Estimates from a network trained on simulations for materials that may not exist

Calculations on BaPbSc2O6 (space group P3m1) with ML-r2SCANh yield an electronic permittivity of 4.31.
Calculations on Cd2O5Zn3 (space group #5) with ML-HSE06, on the structure from r2SCAN+U yield an electronic permittivity of 4.45.
Calculations on SnTeO (space group P21/c) with ML-DFT-r2SCAN yield an electronic permittivity by r2SCAN of 8.2.
Calculations on Cd7MgTe8 (space group #216) with ML-DFT-r2SCAN yield an electronic permittivity by r2SCAN of 7.09.
With ML-DFT-r2SCAN, we obtain for Ba2N3Nb (space group #15) an electronic permittivity of 5.84.
Calculations on Br6MgPbRb2 (space group #14) with ML-DFT-r2SCAN yield an electronic permittivity by r2SCAN of 3.44.
Calculations on Co4ZrS8 (space group F-43m) with ML-DFT-r2SCAN yield an electronic permittivity of 13.8.
Calculations on CaN2OW (space group #1) with ML-DFT-r2SCAN yield an electronic permittivity of 9.1.
With ML-DFT-HSE06, we obtain for B4N2O3 (space group #38) an electronic permittivity of 2.82.
With ML-DFT-r2SCAN, we obtain for Cl2Na5NbS4 (space group #5) an electronic permittivity by r2SCAN of 3.45.
Calculations on TeO(P2O7) (space group C2/m) with ML-DFT-HSE06 yield an electronic permittivity of 3.12.
With ML-DFT-r2SCAN, we obtain for Cs2SiTe3 (space group P-1) an electronic permittivity by r2SCAN of 4.37.
With ML-DFT-r2SCAN, we obtain for AgCuP3 (space group #12) an electronic permittivity of 13.9.
Calculations on K2Sb4Se7 (space group #15) with ML-HSE06, on the structure from r2SCAN+rVV10 yield an electronic permittivity in HSE06 of 8.3.
With ML-DFT-r2SCAN, we obtain for Cu17Mg7O24 (space group Pmm2) an electronic permittivity of 5.93.
Calculations on CuF6Zn2 (space group #167) with ML-r2SCAN and HSE06 yield an electronic permittivity of 2.33.
With ML-DFT-r2SCAN, we obtain for NiTe2O5 (space group Pnma) an electronic permittivity by r2SCAN of 4.54.
Calculations on EuHgH4 (space group Cmc21) with ML-DFT-HSE06 yield an electronic permittivity of 5.95.
Calculations on GeO (space group C2/m) with ML-PBEsol+U yield an electronic permittivity of 6.41.
With ML-r2SCAN and r2SCAN+rVV10, we obtain for BaSe6SnY2 (space group #11) an electronic permittivity of 7.66.
With ML-DFT-r2SCAN, we obtain for HfMg3O5 (space group #58) an electronic permittivity by r2SCAN of 3.36.
With ML-r2SCAN and r2SCAN+rVV10, we obtain for Er2HfS5 (space group #62) an electronic permittivity of 7.94.
Calculations on K2Be2Ge3O9 (space group P21/c) with ML-DFT-r2SCAN yield an electronic permittivity of 2.69.
With ML-DFT-r2SCAN, we obtain for ClFe2O10P3 (space group #31) an electronic permittivity by r2SCAN of 3.27.